Estimated by a model fitted to DFT

formula  method  work of separation (WoS) [J/m²]
NbB(010) [Cmcm] on a VN(100) [Fm-3m] substrate  ML-r2SCAN+rVV10  3.33
MoP(10-10) [P-6m2] on a ZrS(001) [P4/nmm] substrate  ML-r2SCAN+rVV10  1.72
MoSi2(001) [I4/mmm] on an YH2(111) [Fm-3m] substrate  ML-r2SCAN+rVV10  2.49
HoHg(110) [Pm-3m] on a TiH2(112) [I4/mmm] substrate  ML-r2SCAN+rVV10  2.08